Values estimated by a neural network for materials that may not exist (not simulated directly).

We ran ML-DFT (r2SCAN) on Y8ZnIrAu in P6_3mc (remark: probably metallic, and in good metals electrons carry most of the heat) and found that its amorphous limit of the lattice thermal conductivity is 0.438 W/(m·K).

When ScNb2Rh9 in R-3m is calculated with ML-DFT (r2SCAN) (remark: probably metallic, and in good metals electrons carry most of the heat), the amorphous limit of the lattice thermal conductivity is 1.17 W/(m·K).

When Ag2HgSiSe2S2 in Fmm2 is calculated with ML-r2SCAN+rVV10, the amorphous limit of the lattice thermal conductivity is 0.453 W/(m·K).

When BaLaMgNbO6 in P1 is calculated with ML-r2SCAN+U, the amorphous limit of the lattice thermal conductivity is 1.33 W/(m·K).

We ran ML-DFT (r2SCAN) on PrAl2Ge2 in I4/mmm (remark: probably metallic, and in good metals electrons carry most of the heat) and found that its amorphous limit of the lattice thermal conductivity is 0.677 W/(m·K).

We ran ML-DFT (r2SCAN) on NaSr3Sc4Ga4 in P-62m (remark: probably metallic, and in good metals electrons carry most of the heat) and found that its amorphous limit of the lattice thermal conductivity is 0.544 W/(m·K).

When Hf6MoSb2 in P-62m is calculated with ML-DFT (r2SCAN) (remark: probably metallic, and in good metals electrons carry most of the heat), the amorphous limit of the lattice thermal conductivity is 0.609 W/(m·K).

We ran ML-DFT (r2SCAN) on TaCo2Pd in P4/mmm (remark: probably metallic, and in good metals electrons carry most of the heat) and found that its amorphous limit of the lattice thermal conductivity is 1.19 W/(m·K).

When Mg8Pd2Si in C2/m is calculated with ML-DFT (r2SCAN) (remark: probably metallic, and in good metals electrons carry most of the heat), the amorphous limit of the lattice thermal conductivity is 0.84 W/(m·K).

We ran ML-DFT (r2SCAN) on YZrSc2 in Fmm2 (remark: probably metallic, and in good metals electrons carry most of the heat) and found that its amorphous limit of the lattice thermal conductivity is 0.624 W/(m·K).

When Ba2PbZnAs2F14 in C2/c is calculated with ML-r2SCAN+U, the amorphous limit of the lattice thermal conductivity is 0.703 W/(m·K).

When Sr5Zr4Zn4 in I4/m is calculated with ML-DFT (r2SCAN) (remark: probably metallic, and in good metals electrons carry most of the heat), the amorphous limit of the lattice thermal conductivity is 0.440 W/(m·K).